Approximate values from a learned model (not simulated directly).

compound; space group; theory; lowest plasmon [eV]
rhombohedral YSiAuZn; R3m; ML-r2SCAN meta-GGA; 14